Neural-network predictions for real and hypothetical materials.

[ML-DFT (r2SCAN)] Ga₈AlMg₄₅Y₁₂ (space group P-6): width of hyperbolic range = 0.000 eV
[ML-DFT (r2SCAN)] GaCu₆Ag₂ (space group C2/m): highest plasma frequency = 7.54 eV